Estimated by a model fitted to DFT

Q: What does ML-HSE give for a complex of Te on the O site and a vacancy on the O sublattice in monoclinic HfO<sub>2</sub> (P2<sub>1</sub>/c, #14)?
A: The binding energy E<sub>b</sub> for neutral defects (> 0 is attractive) is 1.02 eV.